These calculated values have been blurred a little, so none is exact

| Formula | System | Method | Remark | Migration enthalpy (in all three dimensions) [eV] |
|---|---|---|---|---|
| Sc2O3 | Be_Sc bound to a nearest-neighbour Sc vacancy [-4], bixbyite | approximate r2SCAN | The guest and the vacancy have formal charges of one sign, so they may repel, and be kept together only by the definition | 2.2 |